About these data: all values are estimated by a machine-learned model of the named method and are neither calculated nor measured. Some random noise has been added.

In the case of the Co_i defect at the plane of contact between Ir (fcc) and Si(001) (remark: an idealized interface), the dopant segregation energy from estimated r2SCAN meta-GGA is about -2.0 eV.
The estimated r2SCAN meta-GGA data give the interfacial segregation energy (energy at the preferred interface site, taking the semiconductor interior as zero) for interstitial W at the junction of Sb (arsenic type) and Ge(110) (remark: an idealized interface) as -1.7 eV.
Modelling an interface between Gd3Si5 and Ge(110) containing an extra Zr atom between lattice sites (remark: an idealized interface) with estimated r2SCAN meta-GGA, one finds that the dopant segregation energy (positive if the dopant prefers the semiconductor interior to every interface site) is -4.3 eV.
The estimated r2SCAN meta-GGA data give the interface segregation energy (lowest-energy interface site minus semiconductor bulk site) for the C interstitial at the plane of contact between LaSi and Ge(001) (remark: an idealized interface) as about -3.27 eV.
With estimated r2SCAN meta-GGA, the segregation energy (minimum dopant energy over interface sites minus its energy within the semiconductor) for substitutional Be at the junction of Mo3Si (A15) and Ge(110) (remark: an idealized interface) is about -0.9 eV.
Checked the estimated r2SCAN meta-GGA segregation energy (dopant energy at the best interface site minus that inside the semiconductor) for Ga at a site normally held by Si at the interface that Si(001) forms with amorphous Lu0.8Ti0.2O1.6 (remark: an idealized interface; a learned potential made the glass) and got 0.2 eV.
The estimated r2SCAN meta-GGA prediction for the solute segregation energy (energy with the dopant at its preferred interface site less that with it in the semiconductor) of an extra Na atom between lattice sites at the interface of Ge(001) with an overlayer of GdSi (remark: an idealized interface) is -1.7 eV.
The dopant segregation energy (best interface site relative to the semiconductor interior, negative if the interface is preferred) obtained with estimated r2SCAN meta-GGA for the amorphous Al0.5Ca0.5O0.91N0.23/Si3Ge(001) interface with one Te atom in place of a host Si atom (remark: an idealized interface; a learned potential made the glass) is -1.1 eV.
Using estimated r2SCAN meta-GGA, we find that the minimum segregation energy (interface minus semiconductor interior, at the most favourable site) for a substitutional Sn atom at the plane of contact between CrGe and Si(111) (remark: an idealized interface) is -0.5 eV.
For a system consisting of an interstitial Li atom at the interface between Ti (hcp) and Si(110) (remark: an idealized interface), the estimated r2SCAN meta-GGA dopant segregation energy (best interface site relative to the semiconductor interior, negative if the interface is preferred) is -0.2 eV.
Density functional theory with estimated r2SCAN meta-GGA puts the segregation energy (energy change on moving the dopant from inside the semiconductor to its most stable interface site) for an extra S atom between lattice sites placed at the Zn-on-Ge(001) interface (remark: an idealized interface) at about -2.6 eV.
With estimated r2SCAN meta-GGA, the interfacial dopant segregation energy for an extra Fe atom between lattice sites at the Ge(001) face beneath a layer of Sn (remark: an idealized interface) is -2.09 eV.
Estimated r2SCAN meta-GGA puts the interface segregation energy (referenced to the dopant inside the semiconductor, negative if the best interface site attracts it) for an interface between Zr5Ge3 (Mn5Si3 type) and Ge(110) containing Sb on a host lattice site (remark: an idealized interface) at about -1.0 eV.
